Estimates, from a fitted model

Columns: ML-estimated bulk modulus K [GPa]; ML-estimated Debye temperature [kelvin]; ML-estimated highest optical phonon frequency [cm⁻¹]; ML-estimated microhardness [GPa]; ML-estimated shear modulus [gigapascals]
ScTeBr [P3m1], 25 200 265 1.58 16.2
RbI3, 6.3 91 166 0.336 3.91
Ti4GaS8, 90 390 419 4.68 37.5
Pb2SeCl6 [Fm-3m], 27 150 306 0.71 9.7
Hf3VMn8, 140 360 317 9.6 86
Cd0.48Cu0.52O, 120 330 560 4.71 40.8
S3P11, 17 250 557 2.61 13.2
SbVTe2O8, 48 340 868 5.0 38.6